{"compound": "ZnCeN2", "space_group": "Pna21", "system": "(100) slab, from the bulk band edges", "method": "ML-HSE06", "ionization potential (IP) [eV]": 4.40}